Estimates, from a fitted model

Each compound, then its ML-estimated average atomic volume [Å^3]
Cs3K6AlB4O12, 17.1
La2CoIr0.7Ti0.3O6, 12.3
Li2EuCO3F3, 10.6
CeBi2ClO4 [P4/mmm, no. 123], 17.1
Na2NiBiB6S6O2, 18.1
SmB2Ru2, 14.2
CrLi2CoF7 [C2/c, no. 15], 10.9
Na11Ga3, 32
Dy2Co3Ag9P7, 16.4
GdAl3Bi4O12, 13.1
BRh [Pmma], 9.9
Sr2Co2Se5, 23
AgInAs2O7, 13.5
Cd3TiCu2Si2P6O20, 12.7
Hf2Hg0.4Sn0.6, 22
N0.3C0.7, 12.1
Mn2TeMoO7, 14.1
VH3O4, 9.6
NiRb3S2 [Ibam, no. 72], 32
AsIO2F8, 15.0
BeSnLi2, 15.5
Bi2Au3 [Cmcm, no. 63], 22
Ba2Mn2NiO2Se2, 19.4
Pb3S, 29
Te18O49 [P2/m], 12.9
CuPbO3, 13.1
TiPb2O6, 12.6
Sr2GeP2, 26
Mn2Ta2Zn2O9, 11.6
H5BrPO, 12.7
CeH3MnSO7, 10.9
EuB2FO4, 10.5